Values estimated by a neural network for known or invented materials (not calculations).

| crystal | space group | method | resistivity scaling figure of merit ρλ for the best axis [×10⁻¹⁶ Ω m²] |
|---|---|---|---|
| Mn2SSeTe2 | C2/m, monoclinic | ML-r2SCAN | 26.3 |
| Fe3IrSn2 | Pmc2_1, orthorhombic | ML-r2SCAN | 14.9 |
| Ag3Au12Cr | P4/mmm, tetragonal | ML-r2SCAN | 12.0 |
| Bi3Nd5Tl | P6_3/mcm, hexagonal | ML-r2SCAN+rVV10 | 18.7 |
| Au3BPd4 | Immm, orthorhombic | ML-r2SCAN | 12.3 |
| Al9B2Sb | P4/mmm, tetragonal | ML-r2SCAN | 8.9 |
| Hf2SeTaZr | P4/mmm, tetragonal | ML-r2SCAN | 12.5 |
| Ca3Cr4Pt4 | Immm, orthorhombic | ML-r2SCAN | 21.8 |
| Cu6Th5 | Cmmm, orthorhombic | ML-r2SCAN | 13.9 |
| YZn3Zr2 | P4/mmm, tetragonal | ML-r2SCAN | 19.0 |
| AuBi2Ir3Sn4 | C2/c, monoclinic | ML-r2SCAN | 17.4 |
| FeNiPd3 | Pnma | ML-r2SCAN | 11.1 |
| Ba2LaIn | P4/mmm | ML-r2SCAN | 21.5 |
| AgAl3Y2 | P-6m2, hexagonal | ML-r2SCAN | 12.1 |
| Ag2CuGa | Imm2, orthorhombic | ML-r2SCAN | 9.0 |
| Ga2MgPd | P2_1/m, monoclinic | ML-r2SCAN | 10.5 |
| Al5Ga6MnSn | P1, triclinic | ML-r2SCAN | 17.5 |
| As3PPd4Sr2 | P-4m2, tetragonal | ML-r2SCAN | 13.1 |
| NRh4Ti6Y6Zn2 | Cm, monoclinic | ML-r2SCAN | 20.7 |
| Co8Sc3Zn | R3m, rhombohedral | ML-r2SCAN | 13.0 |
| Ag6F12Ir | I4/mmm, tetragonal | ML-r2SCAN | 75 |
| Ca3Ga3Hf | P6_3/mcm, hexagonal | ML-r2SCAN | 22.8 |
| Cr3Mn3S8 | R-3m, rhombohedral | ML-r2SCAN | 67.3 |
| Ca2GeP3Sn4 | P-4m2, tetragonal | ML-r2SCAN | 17.7 |